Estimates for ideal, clean interfaces

Q: What does surrogate r²SCAN+rVV10 give for body-centered cubic Mo(110) on top of hexagonal TaSi$_{2}$(0001)?
A: The interface separation energy is 4.92 J/m2.